{"formula": "Cr (110) in contact with Ga-terminated Ti2GaC (0001)", "xc": "ML-r2SCAN+rVV10", "film–substrate separation [Å]": 2.19}
{"formula": "Sb (0001) in contact with TiSi (001)", "xc": "ML-r2SCAN+rVV10", "film–substrate separation [Å]": 2.15}